# Surrogate-model predictions (not simulated directly)

Calculations on the (1-10) face of Ag5Al4 (P-1) with ML-r²SCAN yield a surface energy of 0.89 J/m².